{"formula": "tetragonal KNaPrNbO₅", "sg": "P4/nmm", "xc": "ML-r²SCAN", "polaronic binding energy of a conduction electron [meV]": 198}
{"formula": "Gd(OH)2Cl", "sg": "P21/m", "xc": "ML-r²SCAN", "Fröhlich α (electrons)": 9.7}
{"formula": "Ce (001)/Mg-terminated KMgF₃ (001) (cubic perovskite type) stack", "xc": "ML-r²SCAN+rVV10", "interfacial distance [Å]": 2.70}
{"formula": "cubic calcium indate", "sg": "Fd3̄m", "case": "substitutional Eu impurity at the In site, under the most favorable growth conditions for the defect", "xc": "ML-r²SCAN with HSE06 band edges", "remark": "further charges may be stable", "formation energy E_f of the defect with charge 0 for a Fermi level at the top of the valence band [eV]": 0.68}
{"formula": "Li4Mn2V3Ir3O16", "sg": "Cm", "xc": "ML-r²SCAN+U", "largest atom-resolved magnetic moment [μ_B]": 4.0}
{"formula": "Ba5ZrRh6", "sg": "Cmmm", "xc": "ML-r²SCAN", "maximum plasma frequency [eV]": 3.65}
{"formula": "CaCrAsP3O10", "sg": "P-1", "xc": "ML-r²SCAN+U", "lattice vibrational free energy at 50 K [meV/atom]": 89.2}
{"formula": "Y2AgN", "sg": "Cmcm", "xc": "ML-r²SCAN", "T_vis of a 10 nm film [%]": 40.6}
{"formula": "tetragonal Y₃RhAg₂ intermetallic", "sg": "P4/mmm", "xc": "ML-r²SCAN", "ħω_p,min [eV]": 4.50}
{"formula": "tetragonal AgP₈Ru₆Au₂", "sg": "I4/mcm", "xc": "ML-r²SCAN", "remark": "probably metallic, and in good metals electrons carry most of the heat", "minimum lattice thermal conductivity κ_min [W/(m·K)]": 1.03}
{"formula": "hexagonal Zr₃NiCu₂Al₃ intermetallic", "sg": "P6̄2m", "xc": "ML-r²SCAN", "spectral position of the reflectivity minimum [nm]": 498}
{"formula": "orthorhombic MgTi₃Al₅Zn₆Pd", "sg": "Cmmm", "xc": "ML-r²SCAN", "energy of cohesion [eV/atom]": 3.26}